These calculated values have been blurred a little, so none is exact.

If you need the E_bind for neutral defects (> 0 is attractive) for an aluminum–niobium defect pair (AlHf–NbHf) in m-hafnium(IV) oxide, approximate HSE06 hybrid DFT gives 3.41 eV.
The short answer is that the approximate HSE06 hybrid DFT E_bind for neutral defects (> 0 is attractive) for a hydrogen–oxygen defect pair (H_i–O_i) in cubic diindium trioxide is 0.6 eV.
What does approximate HSE06 hybrid DFT give for the E_bind for neutral defects (> 0 is attractive) of a sulfur–titanium defect pair (SN–TiAl) in 2H-aluminium nitride? 2.57 eV.
At the approximate HSE06 hybrid DFT level, the E_bind for neutral defects (> 0 is attractive) for a tin–tellurium defect pair (SnIn–TeAs) in CuAu-type GaInAs2 (ordered mixed crystal) is -0.51 eV.
Result for Sb on Si's site next to interstitial O in zinc-blende SiGe (F-43m, an ordered alloy), approximate HSE06 hybrid DFT level, E_bind for neutral defects (> 0 is attractive): about -0.27 eV.
The predicted E_bind for neutral defects (> 0 is attractive) for a calcium–gallium defect pair (CaAl–GaAl) in wurtzite aluminium nitride (No. 186), using approximate HSE06 hybrid DFT, is about 0.14 eV.
For a system consisting of a titanium–vacancy defect pair (TiHf–VHf) in hafnon (hafnium(IV) silicate), the approximate HSE06 hybrid DFT E_bind for neutral defects (> 0 is attractive) is about 1.07 eV.
Going by approximate HSE06 hybrid DFT, the E_bind for neutral defects (> 0 is attractive) for O on P's site next to a vacancy of Ga in zinc-blende GaP (F-43m) (remark: v_Ga can rearrange into a lower defect) should be 3.05 eV.
Based on approximate HSE06 hybrid DFT, the E_bind for neutral defects (> 0 is attractive) for C on N's site next to O on N's site in BN (F-43m) is estimated at about 4.8 eV.
In the approximate HSE06 hybrid DFT description of an aluminum–carbon defect pair (AlSi–CO) in quartz (silicon(IV) oxide) (No. 154) (remark: Al_Si–C_O(0) has rearranged away from the named sites), the E_bind for neutral defects (> 0 is attractive) is 2.14 eV.
The approximate HSE06 hybrid DFT data give the E_bind for neutral defects (> 0 is attractive) for Cl on Te's site next to interstitial H in zinc-blende CdTe (F-43m) as about 1.30 eV.
For an indium–antimony defect pair (InGe–SbGe) in diamond-cubic germanium (No. 227), we find the approximate HSE06 hybrid DFT E_bind for neutral defects (> 0 is attractive) to be 0.99 eV.
